{"compound": "Mn", "space_group": "I4/mmm", "system": "(110) face", "method": "ML-DFT-r2SCAN", "r²SCAN ΔE_ads(F) [eV]": -1.48}
{"compound": "Pt2BiPSe2", "space_group": "P21", "system": "(10-1) surface", "method": "ML-RPBE", "H adsorption energy (RPBE) [eV]": -0.21}
{"compound": "Sc7NbN8", "space_group": "Fm-3m", "system": "(100) surface", "method": "ML-DFT-r2SCAN", "r²SCAN ΔE_ads(F) [eV]": -2.00}
{"compound": "NiSn2Ti5", "space_group": "Amm2", "system": "(013) face", "method": "an ML model of the study of adsorption in HSE06+D4 (starting from r2SCAN's structures)", "ΔE_ads of H (HSE06-D4) [eV]": -1.46}
{"compound": "ZrZnGe", "space_group": "P63mc", "system": "(10-12) surface", "method": "ML-RPBE", "adsorption energy of CH3 calculated with the RPBE functional [eV]": 0.33}
{"compound": "Zn5GaAs", "space_group": "C2/m", "system": "(10-1) surface", "method": "an ML model of the study of adsorption in HSE06+D4 (starting from r2SCAN's structures)", "ΔE_ads(CO) at the HSE06-D4 level [eV]": -0.33}
{"compound": "Co3PtTe8", "space_group": "C2/m", "system": "(20-1) face", "method": "ML-RPBE", "adsorption energy of CO calculated with the RPBE functional [eV]": -0.50}
{"compound": "O4RuS4Y12Zr", "space_group": "Cmcm", "system": "(110) face", "method": "ML-RPBE", "H adsorption energy (RPBE) [eV]": -0.97}